Formula; Method; Remark; Conduction band discontinuity (insulator relative to the semiconductor) [eV]
a-Mg0.7Ga0.3O1.15 gate dielectric on Si; ML-r2SCAN with hybrid band edges; "a learned potential made the glass; this method failed a lab check"; 0.6